ML estimates for known or invented materials (not calculations):

ML-DFT (r2SCAN) gives Ca$_6$V$_3$Zn$_8$Ag$_4$W$_3$ (#11) a magnetisation of 0.007 T. ML-r²SCAN+U+rVV10 gives Rb$_2$MoBr$_6$ (#87) an estimated least direct gap of 0.85 eV. ML-r²SCAN+rVV10 gives zinc hexafluoroantimonate (ZnSb$_2$F$_{12}$) (#5) a formation energy with spin-orbit coupling of -2.51 eV/atom. ML-DFT (r2SCAN) gives SmHf7B3AsO22 (P-1) a cohesive energy of 7.18 eV/atom. ML-DFT (r2SCAN) gives Ni7InGa2 (I4/mmm) a daylight through a 10 nm film of 28.6 %. ML-DFT (r2SCAN) predicts that Ca$_6$FeCo (#38) has a states at the Fermi level of 0.72 per eV per atom. ML-r²SCAN+SOC predicts that Cu$_4$MnSi$_2$S$_7$ (#5) has a valence spin splitting of 0.22 meV. ML-r²SCAN+rVV10 shifted to the HSE06 gap gives tantalum(V) iodide (TaI$_5$) (#9) an efficiency of an ideal solar cell 0.5 μm thick by direct absorption of 27.8 %. ML-r²SCAN+SOC gives BaCa$_2$Po$_3$ (#164) a r2SCAN gap with the coupling of 0.86 eV. ML-DFT (r2SCAN) gives Ca$_3$PBO$_3$ (#187) an elastic constant (C12) of 48 GPa. ML-r²SCAN+SOC predicts that O$_{11}$H$_{10}$Cl$_2$N$_2$ (#4) has a r2SCAN gap with the coupling of 5.62 eV. ML-DFT (r2SCAN) predicts that Zn$_3$YLi$_4$O$_8$ (#148) has a Young's modulus of 111 GPa. ML-DFT (r2SCAN) gives Sr$_4$Ti$_2$Ru$_3$PbO$_{15}$ (#26) an elastic constant (C11) of 312 GPa. ML-r²SCAN+rVV10 predicts that Pd$_2$Si(10$\bar{1}$0) on top of TiW(100) [bcc (100)] has a contact potential of 0.98 eV. ML-DFT (r2SCAN) predicts that Ba3Sr14Al9Sn7As11 (P-1) has a r2SCAN gap without the coupling of 0.51 eV. ML-DFT (r2SCAN) predicts that Ta$_7$Ga$_5$Sn$_3$B$_2$Te$_3$ (#1) has a states at the Fermi level of 0.259 per eV per atom. ML-DFT (r2SCAN) predicts that Zr8Rh3Ir (P4/mmm) has a hydrostatic bulk modulus of 145 GPa. ML-r²SCAN+rVV10 predicts that Rb$_2$Ag$_2$SeS (#38) has a hole mass (along c) of 3.6 m_e. ML-r²SCAN+rVV10 gives indium selenide iodide (InSeI) (#14) a vibrational free energy (100 K) of 9.4 meV/atom. ML-hybrid DFT (HSE06) gives RbKPdTeO$_5$ (#12) an estimated least direct gap of 3.58 eV. ML-DFT (r2SCAN) gives CaNiPdPb2 (I-4m2) a states at Fermi level of 0.568 per eV per atom. ML-r²SCAN+U and HSE06 gives Sc$_3$V$_2$Fe$_2$As$_3$O$_{20}$ (#1) an electronic polarisability of 42.3 Å³ per formula unit. ML-r²SCAN+rVV10 and r²SCAN gives Ag$_2$InFeSe$_4$ (#82) an electron polaron mass of 0.74 m_e. ML-r²SCAN+U predicts that Ag2Co3V3O12 (C2/c) has a gap slope with pressure of -16 meV/GPa. ML-r²SCAN+rVV10 gives Ga2Te17Rh9Pb (C2/m) a lowest plasmon of 18.1 eV. ML-r²SCAN+SOC gives AgCuBr4 (C2/c) a valence spin splitting coefficient α of 0.0000 eV Å. ML-DFT (r2SCAN) predicts that NbFePd4 (C2/m, No. 12) has a Young's modulus of 177 GPa. ML-DFT (r2SCAN) predicts that BaAl11Pd2Au6 (Cmcm) has a sunlight absorbed by an opaque piece of 35.5 %. ML-DFT (r2SCAN) gives Sr$_2$CoTe$_6$Pt$_6$ (#72) a reflectance (550 nm) of 46.2 %. ML-DFT (r2SCAN) predicts that Gd$_2$Cr$_3$O$_{12}$(11$\bar{1}$) surface (#15) has a filled surface states above valence top of 0.310 eV. ML-DFT (r2SCAN) gives Al$_7$InB$_8$O$_{24}$ (#44) an estimated gap slope with log volume of -8.02 eV. ML-r²SCAN+rVV10 gives BaWO$_4$(001) on top of SmSI(0001) an interface dipole of 0.15 eV.